formula & symmetry & system & functional & remark & result \\
\hline
AuFeGe & P6$_3$/mmc, No. 194 & - & ML-r2SCAN & - & formation energy per atom 0.18 eV per atom \\
Mg$_4$NaAs$_3$ & P4/mmm, No. 123 & - & ML-r2SCAN & - & ε$_{elec}$ from r2SCAN 7.39 \\
NiRuLa$_3$ & P2$_1$/c, No. 14 & - & ML-r2SCAN & - & ω$_p$ 1.89 eV \\
polar orthorhombic ZrO$_2$ & - & Al interstitial & an ML model of the study of a defect (r²SCAN, against HSE06's band edges) & further charges may be stable & mid-gap defect formation energy in the most favourable chemical-potential limit -0.02 eV \\
Bi$_2$BeMgLi$_2$ & P-4m2, No. 115 & - & ML-r²SCAN+rVV10 & - & m$_h$ 0.276 m_0 \\
ScB & P2/m & - & ML-r2SCAN & - & ρ(300 K) 30.3 micro-ohm cm \\
Hg0.6875Zn0.1875Cd0.125Te/In0.1875Ga0.8125Sb on CdTe(001) & - & - & ML-HSE06 + SOC & this method failed a lab check & band offset CBM(In$_{0.1875}$Ga$_{0.8125}$Sb) − CBM(Hg$_{0.6875}$Zn$_{0.1875}$Cd$_{0.125}$Te) 0.22 eV \\
Pd$_2$TiCa & P4/mmm, No. 123 & - & ML-r2SCAN & - & incompressibility 90 GPa \\
Cr$_2$V(015) slab & Immm, No. 71 & - & ML-RPBE & - & RPBE adsorption energy of N -2.11 eV \\
MgBaSiS$_4$ & P2$_1$/m, No. 11 & - & ML-r2SCAN & - & incompressibility 36.9 GPa \\
Sb$_3$WO$_6$(10-14) slab & R3, No. 146 & - & ML-r2SCAN & - & E$_{surf}$ 0.22 J m-2 \\
TiMn$_2$O$_6$(0001) slab & P-31m, No. 162 & from the bulk band edges & ML-HSE06 & - & IP 9.48 eV \\